Machine-learning estimates, not calculations

ML-predicted HSE06 predicts that the As_C-Co_i pair in C in Fd-3m has an energy released by the reaction As_C(0) + Co_i(-1) → As_C–Co_i(-1) of 2.17 eV.

ML-predicted HSE06 gives the S-on-Si substitution with the Cu interstitial as its nearest neighbour in diamond cubic Si in Fd-3m a binding energy for E_F pinned at mid-gap of 0.6 eV.

ML-predicted HSE06 gives the Co_i defect with Ag substituting for Ga as its nearest neighbour in β-Ga2O3 (remark: shallow levels aren't counted) a ε(+2/+1) referenced to the valence band edge of 0.62 eV.

ML-HSE06 gives Sr replacing a Si atom next to a Si_i interstitial in sinoite (Si2N2O) a binding energy evaluated at the valence band's top of 1.09 eV.

estimated HSE06 gives Fe on Hf's site next to Lu on Hf's site in polar orthorhombic HfO2 (remark: shallow levels aren't counted) a transition level above valence band (+2/+1) of 0.29 eV.

ML-estimated HSE06 gives gallium replacing an oxygen atom paired with a Ti_i interstitial in tetragonal SrTiO3 in I4/mcm a binding energy (positive if they attract) (between neutral defects) of 1.71 eV.

estimated HSE06 hybrid DFT predicts that vanadium (V, which isn't a vacancy) on Ge's site next to interstitial vanadium (V, which isn't a vacancy) in zinc-blende SiGe in F-43m (an ordered alloy) has a complex binding energy ((vanadium_Ge-vanadium_i)^{•} from vanadium_Ge′ + vanadium_i^{••}, positive if bound) of 1.33 eV.

ML-predicted HSE06 predicts that N on Si's site next to interstitial H in β-Si3N4 in P63/m has an energy lowering upon pairing, N_Si(-1) + H_i(-1) → N_Si–H_i(-2) of 3.06 eV.

ML-HSE06 predicts that N migration by the interstitial mechanism in LaAlO3 in R-3c (rhombohedral, charge +3) has a kinetic barrier to long-range diffusion of 1.09 eV.

surrogate HSE06 predicts that a single Ge atom replacing Al with Mn on the Al sublattice as its nearest neighbour in wurtzite AlN in P63mc (remark: shallow levels aren't counted) has a position of the +1/0 level above the VBM of 1.75 eV.

surrogate HSE06 predicts that one In atom in place of a host Zr atom and P on the O sublattice side by side in monoclinic ZrO2 has a stabilization energy of the pair in In_Zr(-1) + P_O(-1) → In_Zr–P_O(-2) of 0.22 eV.

ML-estimated HSE06 predicts that an In atom occupying a C site beside Al substituting for Si in 4H-SiC (remark: shallow levels aren't counted) has a location of ε(+2/+1) above the valence band edge of 0.18 eV.

ML-HSE06 predicts that Nb_i [0] in litharge-type SnO has a diffusion barrier of 1.07 eV.

ML-HSE06 gives F on O's site next to Si on O's site in rutile SnO2 a binding energy (positive if they attract) (F_O(+1) + Si_O(0) → F_O–Si_O(+1)) of 0.47 eV.

ML-predicted HSE06 gives a single N interstitial as a nearest neighbour of an extra F atom between lattice sites in α-Al2O3 in R-3c a binding energy (positive if they attract) (F_i(0) + N_i(+2) → F_i–N_i(+2)) of 1.41 eV.

ML-HSE06 gives the Li-on-Zn substitution as a nearest neighbour of Si on the Zn sublattice in crystalline InGaZnO4, with Ga and Zn ordered in rows a binding energy (positive if they attract) (between neutral defects) of 3.25 eV.